Approximate values from a learned model (not calculations).

With ML-DFT (r2SCAN), we obtain for the (1 0 0) face of monoclinic Co₄Sn₅ in P2/m a work function of 4.36 eV.

With ML-r2SCAN+U, we obtain for monoclinic AlB₂O₆Ti in P2/c a bulk modulus of 210 GPa.

With an ML model of the study of adsorption in HSE06 (starting from r2SCAN's structures), we obtain for the (0 1 0) face of monoclinic Hf₂NiSi₂ in C2/m an adsorption energy of O by HSE06 of -2.70 eV.

With ML-r2SCAN with HSE06's shift, we obtain for Hf–Te–Se glass (20 at.% Hf, 37 at.% Te and 43 at.% Se) (remark: a learned potential made the glass; this method failed a lab check) a predicted Tauc gap of 1.14 eV.

Calculations on AlO in Immm with ML-hybrid DFT (HSE06) yield an electronic permittivity of 3.61.

Calculations on orthorhombic KO₆TaTe in Imma with ML-hybrid DFT (HSE06) yield a predicted band gap of 4.35 eV.

With ML-r2SCAN+rVV10 with HSE06 band edges, we obtain for a zinc(0001) [P6₃/mmc]/thallium bismuth telluride (0001) [R3̄m] stack (remark: this method failed a lab check) an electron barrier of -0.33 eV.

With ML-DFT (r2SCAN), we obtain for As–Sb–Te–Se glass (16 at.% As, 30 at.% Sb, 14 at.% Te and 40 at.% Se) (remark: a learned potential made the glass) a static dielectric constant of 27.7.

Calculations on the (11-20) surface of Cr2Nb3N6 in P63/mcm with ML-DFT (r2SCAN) yield a work function of 4.11 eV.

With ML-r2SCAN on a learned potential's paths, we obtain for O migration by the vacancy mechanism in BiRuO4 in P2/c (charge: -2, path: the easiest) a migration barrier of 0.87 eV.

With ML-DFT (r2SCAN), we obtain for monoclinic GeN₂OSi in Cm an electronic permittivity by r2SCAN of 3.54.

With ML-DFT (r2SCAN), we obtain for tetragonal Cu₂LaY₃ in P4/mmm a plasma frequency of 3.57 eV.